Neural-network predictions.

Compound; Symmetry; Method; Birefringence at 589 nm
La2GeBr2; R-3m; ML-r2SCAN+rVV10 shifted to the HSE06 gap; 0.72